Q: What does ML-r²SCAN give for a Ti2Ga3/Ga2AsSb (001) Schottky contact?
A: The interfacial energy is 0.84 J/m².

Task: estimate the ML-r²SCAN result for a pentatungsten trisilicide/zinc oxide (0001) Schottky contact.
Answer: interfacial energy 0.57 J/m²

Q: What does ML-r²SCAN give for a Pt2Te3/zinc telluride (110) Schottky contact?
A: The interfacial energy is 0.71 J/m².

Task: estimate the ML-r²SCAN result for a Pt3In/α-Ga2O3 (0001) Schottky contact.
Answer: interfacial energy 1.33 J/m²

Q: What does ML-r²SCAN give for a scandium monosilicide/zinc selenide (110) Schottky contact?
A: The interfacial energy is -0.88 J/m².

Q: What does ML-r²SCAN give for W2B on β-Ga2O3(100)?
A: The interfacial energy is 2.29 J/m².

Q: What does ML-r²SCAN give for Hf2Cu on BAs(001)?
A: The interfacial energy is 0.31 J/m².

Task: estimate the ML-r²SCAN result for Ca2N on AlGaN2(000-1).
Answer: interfacial energy 0.97 J/m²

Task: estimate the ML-r²SCAN result for LaIr2 on ZnO(000-1).
Answer: interfacial energy -2.20 J/m²

Task: estimate the ML-r²SCAN result for a lutetium/indium arsenide (100) Schottky contact.
Answer: interfacial energy -2.84 J/m²

Task: estimate the ML-r²SCAN result for a VCoSi/gallium antimonide (100) Schottky contact.
Answer: interfacial energy 1.74 J/m²

Task: estimate the ML-r²SCAN result for Ti3Sb on AlGaN2(0001).
Answer: interfacial energy -1.06 J/m²

Task: estimate the ML-r²SCAN result for Ti3Ga on ZnSe(001).
Answer: interfacial energy 0.01 J/m²

Task: estimate the ML-r²SCAN result for a MoPt2Si3/diamond (111) Schottky contact.
Answer: interfacial energy 3.07 J/m²

Task: estimate the ML-r²SCAN result for a Ti2Ga/InAlP2 (001) Schottky contact.
Answer: interfacial energy -0.14 J/m²

Task: estimate the ML-r²SCAN result for a diiridium phosphide/aluminum antimonide (001) Schottky contact.
Answer: interfacial energy 0.25 J/m²

Task: estimate the ML-r²SCAN result for a V3Ir/6H-SiC (000-1) Schottky contact.
Answer: interfacial energy 2.09 J/m²

Q: What does ML-r²SCAN give for NiSb2 on BeTe(001)?
A: The interfacial energy is 0.90 J/m².

Q: What does ML-r²SCAN give for a MoRh3/AlGaSb2 (001) Schottky contact?
A: The interfacial energy is 0.11 J/m².

Task: estimate the ML-r²SCAN result for a Ca5Au2/InGaAs2 (001) Schottky contact.
Answer: interfacial energy -1.60 J/m²

Task: estimate the ML-r²SCAN result for Ti5Si3 on ZnO(000-1).
Answer: interfacial energy -2.13 J/m²

Task: estimate the ML-r²SCAN result for a niobium-tin/zinc telluride (001) Schottky contact.
Answer: interfacial energy 0.86 J/m²

Q: What does ML-r²SCAN give for an Ag3Sb/Ga2AsSb (001) Schottky contact?
A: The interfacial energy is 0.51 J/m².

Q: What does ML-r²SCAN give for a zirconium nitride/zinc selenide (001) Schottky contact?
A: The interfacial energy is 0.77 J/m².

Q: What does ML-r²SCAN give for ZrB2 on diamond(110)?
A: The interfacial energy is 4.81 J/m².

Task: estimate the ML-r²SCAN result for a Ni2Ga3/gallium antimonide (110) Schottky contact.
Answer: interfacial energy 0.97 J/m²

Q: What does ML-r²SCAN give for an Ir2Si/InAlAs2 (110) Schottky contact?
A: The interfacial energy is 0.89 J/m².

Task: estimate the ML-r²SCAN result for a Nb2AlC/H-terminated diamond (111) Schottky contact.
Answer: interfacial energy 1.11 J/m²

Q: What does ML-r²SCAN give for a TiCu/Ga2AsSb (001) Schottky contact?
A: The interfacial energy is -0.11 J/m².

Q: What does ML-r²SCAN give for a chromium monosilicide/InAlP2 (001) Schottky contact?
A: The interfacial energy is 1.57 J/m².

Task: estimate the ML-r²SCAN result for an IrSn/silicon (100) Schottky contact, with interfacial Li.
Answer: interfacial energy -0.14 J/m²

Q: What does ML-r²SCAN give for an Ag3In/Ga2AsP (110) Schottky contact?
A: The interfacial energy is 0.76 J/m².